Neural-network predictions for possibly hypothetical materials:

Task: estimate the ML-r2SCAN meta-GGA result for a neutral O vacancy in MnBi12Se12O42 (I-42m, No. 121) (O-rich).
Answer: formation energy 2.06 eV

Q: What does ML-r2SCAN meta-GGA give for a neutral Ti vacancy in TiCoMn2 (P4/mmm, No. 123) (Ti-rich)?
A: The formation energy is 2.72 eV.

Q: What does ML-r2SCAN meta-GGA give for a neutral Mg vacancy in Mg3RuIn (Cmcm, No. 63) (Mg-rich)?
A: The formation energy is 1.12 eV.

Task: estimate the ML-r2SCAN meta-GGA result for a neutral Bi vacancy in Na2BiSb4Se4S2 (R3) (Bi-rich).
Answer: formation energy 0.80 eV

Task: estimate the ML-r2SCAN meta-GGA result for a neutral O vacancy in lead zirconate (Cm, No. 8) (O-rich).
Answer: formation energy 5.15 eV

Q: What does ML-r2SCAN meta-GGA give for a neutral Co vacancy in CoIrF6 (P-1, No. 2) (Co-rich)?
A: The formation energy is 4.10 eV.

Task: estimate the ML-r2SCAN+U result for a neutral Sr vacancy in SrMg3O7 (Pmmn, No. 59) (Sr-rich).
Answer: formation energy 8.98 eV

Q: What does ML-r2SCAN+rVV10 give for a neutral Hf vacancy in HfIr3 (P21/m) (Hf-rich)?
A: The formation energy is 6.03 eV.

Q: What does ML-r2SCAN meta-GGA give for a neutral O vacancy in SrTiGeSi2O9 (Ama2, No. 40) (O-rich)?
A: The formation energy is 4.00 eV.

Task: estimate the ML-r2SCAN meta-GGA result for a neutral W vacancy in V3W (R-3m) (W-rich).
Answer: formation energy 3.80 eV

Q: What does ML-r2SCAN+rVV10 give for a neutral Ca vacancy in ordered Ca3Sb1.5P0.5 (P21/c, No. 14) (Ca-rich)?
A: The formation energy is 3.59 eV.

Task: estimate the ML-r2SCAN meta-GGA result for a neutral Sc vacancy in Sc5Pt3 (P63/mcm, No. 193) (Sc-rich).
Answer: formation energy 1.65 eV